Estimated by a model fitted to DFT

{"compound": "R-3m As(0001) on Fm-3m LaBi(100)", "method": "ML-r²SCAN+rVV10", "W_sep [J/m2]": 0.61}
{"compound": "film of AuSn4(010) [Ccce] on V5Si3(110) [I4/mcm]", "method": "ML-r²SCAN+rVV10", "W_sep [J/m2]": 2.55}
{"compound": "film of Al(111) [Fm-3m] on SrF2(111) [Fm-3m]", "method": "ML-r²SCAN+rVV10", "remark": "this method failed a lab check: work of separation", "W_sep [J/m2]": 0.46}
{"compound": "film of TaMoN(001) [P4/nmm] on Sr2TiO4(001) [I4/mmm]", "method": "ML-r²SCAN+rVV10", "remark": "this method failed a lab check: work of separation", "W_sep [J/m2]": 0.97}
{"compound": "Cmcm CaTi2O4(010) on P63/mmc Tl(0001)", "method": "ML-r²SCAN+rVV10", "W_sep [J/m2]": 1.15}
{"compound": "film of RuSe2(100) [Pa-3] on Ba2CaWO6(110) [I4/m]", "method": "ML-r²SCAN+rVV10", "W_sep [J/m2]": 0.72}
{"compound": "film of ZnAl2S4(110) [Fd-3m] on AgBr(110) [Fm-3m]", "method": "ML-r²SCAN+rVV10", "W_sep [J/m2]": 0.63}
{"compound": "film of Fe3O4(111) [Fd-3m] on TiAl(101) [P4/mmm]", "method": "ML-r²SCAN+rVV10", "W_sep [J/m2]": 3.09}
{"compound": "film of Nb3S4(10-10) [P63/m] on ScAlN2(010) [Pmc21] [wurtzite (10-10)]", "method": "ML-r²SCAN+rVV10", "remark": "this method failed a lab check: work of separation", "W_sep [J/m2]": 2.31}
{"compound": "Pm-3m TbMg(100) on C2/m Ta2Te3(20-1)", "method": "ML-r²SCAN+rVV10", "W_sep [J/m2]": 1.88}
{"compound": "R-3m Y2C(0001) on Imma MgB7(001)", "method": "ML-r²SCAN+rVV10", "remark": "this method failed a lab check: work of separation", "W_sep [J/m2]": 2.79}
{"compound": "W(110)/Re-terminated ReB2(0001)", "method": "ML-r²SCAN+rVV10", "remark": "this method has passed no lab check, and failed one on pairs that react", "W_sep [J/m2]": 6.91}